SnSe (100) [Pnma]/ZnSiO3 (100) junction by ML-r2SCAN+rVV10 with HSE06 band edges -> valence band discontinuity ΔE_v (positive if higher in SnSe) 2.91 eV
R-3m B6O(01-12) on Cmc21 K2S3(100) by ML-r2SCAN+rVV10 with HSE06 band edges -> valence band discontinuity ΔE_v (positive if higher in B6O) -0.51 eV